Estimated by a model fitted to DFT

{"compound": "monoclinic HfO2", "system": "substitutional Mg impurity at the Hf site adjacent to a substitutional Mo impurity at the Hf site", "method": "estimated DFT-HSE06", "association energy (neutral defects, positive = bound) [eV]": 4.34}
{"compound": "anatase TiO2", "system": "diffusion of interstitial F, charge state -1", "method": "ML-estimated DFT-HSE06", "migration barrier [eV]": 0.55}
{"compound": "alpha-quartz SiO2", "space_group": "P3_221, trigonal", "system": "Fe in an interstitial position adjacent to H in an interstitial position", "method": "surrogate DFT-HSE06", "remark": "shallow levels aren't counted", "(2+/3+) level relative to the valence band maximum [eV]": 0.65}
{"compound": "zinc-blende ZnS", "system": "substitutional C impurity at the Zn site adjacent to a substitutional Ca impurity at the Zn site", "method": "estimated DFT-HSE06", "remark": "shallow levels aren't counted", "(0/2+) level relative to the valence band maximum [eV]": 1.6}
{"compound": "hexagonal La2O3", "system": "substitutional Ga impurity at the La site adjacent to a substitutional In impurity at the La site", "method": "ML-estimated DFT-HSE06", "association energy (E_F = E_v + E_g/2, positive = bound) [eV]": 0.25}
{"compound": "cubic In2O3", "system": "F in an interstitial position adjacent to Li in an interstitial position", "method": "ML-DFT-HSE06", "remark": "shallow levels aren't counted", "(0/1+) level's depth below the conduction band minimum [eV]": 2.05}
{"compound": "4H-SiC", "system": "migration of the Bi(Si)–Vac(Si) pair, charge state 0", "method": "ML-estimated DFT-HSE06", "migration barrier [eV]": 5.71}
{"compound": "α-Al2O3", "space_group": "R-3c, rhombohedral", "system": "substitutional B impurity at the Al site adjacent to a substitutional Te impurity at the O site", "method": "estimated DFT-HSE06", "association energy (neutral defects, positive = bound) [eV]": 1.6}
{"compound": "tetragonal SnO", "system": "diffusion of interstitial Mo, charge state +1", "method": "ML-estimated DFT-HSE06", "migration barrier [eV]": 1.19}
{"compound": "beta-Ga2O3", "space_group": "C2/m, monoclinic", "system": "substitutional Na impurity at the Ga site adjacent to F in an interstitial position", "method": "surrogate DFT-HSE06", "association energy (Na(Ga) (q = -1) + F(i) (q = 0) → (Na(Ga)-F(i)) (q = -1), positive = bound) [eV]": 1.33}
{"compound": "cubic GaP", "system": "substitutional Sr impurity at the Ga site adjacent to a Ga vacancy defect", "method": "estimated DFT-HSE06", "association energy (Sr(Ga) (q = -1) + Vac(Ga) (q = -2) → (Sr(Ga)-Vac(Ga)) (q = -3), positive = bound) [eV]": 0.19}
{"compound": "ZrHfO4", "space_group": "Pc, monoclinic", "system": "substitutional Al impurity at the Zr site adjacent to an O vacancy defect, alloy in an ordered configuration", "method": "ML-estimated DFT-HSE06", "association energy (Al(Zr) (q = -1) + Vac(O) (q = +2) → (Al(Zr)-Vac(O)) (q = +1), positive = bound) [eV]": 1.18}